Compound, Space group, Method, Remark, Result
1L WSSe (S side down)/Zn(0001) interface, -, ML-r²SCAN+rVV10, -, unrelaxed separation energy per unit area 0.45 J/m2
AgAuTb2Se4, I-42m, ML-r²SCAN+rVV10, without LO-TO splitting, highest Γ-point phonon frequency 198 cm-1
HfGa₃ReBr₈Cl₃, Immm, ML-DFT (r2SCAN), -, shear modulus 5.4 GPa
Ir₁₄GaBi, P4/mmm, ML-DFT (r2SCAN), -, Drude plasma frequency 4.47 eV